Surrogate-model predictions

Q: What does ML-estimated r²SCAN+rVV10 give for a rhombohedral PdCoO2 (0001)/tetragonal BaMoO4 (101) junction (remark: this method failed a lab check: work of separation)?
A: The work of separation is 1.19 J/m².

Task: estimate the ML-estimated r²SCAN+rVV10 result for a cubic Co2MnSi (111)/rhombohedral RbDyO2 (10-11) junction (remark: this method failed a lab check: work of separation).
Answer: work of separation 1.15 J/m²

Q: What does ML-estimated r²SCAN+rVV10 give for a cubic TiW (100) [bcc (100)]/hexagonal AuSn (10-11) junction?
A: The work of separation is 3.42 J/m².

Task: estimate the ML-estimated r²SCAN+rVV10 result for a tetragonal NbAs (103)/cubic CdF2 (111) junction (remark: this method failed a lab check: work of separation).
Answer: work of separation 0.98 J/m²

Task: estimate the ML-estimated r²SCAN+rVV10 result for I4/mmm In(110) on Cmcm CrB(111).
Answer: work of separation 1.97 J/m²

Task: estimate the ML-estimated r²SCAN+rVV10 result for a fcc Al (110)/cubic BaTe (100) junction (remark: this method failed a lab check: work of separation).
Answer: work of separation 0.5 J/m²

Q: What does ML-estimated r²SCAN+rVV10 give for a cubic HfN (100)/cubic Ar (111) junction (remark: this method failed a lab check: work of separation)?
A: The work of separation is 0.23 J/m².

Task: estimate the ML-estimated r²SCAN+rVV10 result for a cubic V3Ge (100)/rhombohedral InSe (0001) junction (remark: this method failed a lab check: work of separation).
Answer: work of separation 1.81 J/m²